Surrogate-model predictions

## Ta2AlC (0001) [P63/mmc]/Nb2Se (100) [C2/m]
surrogate r2SCAN+rVV10 results
work of interfacial separation: 3.3 J/m^2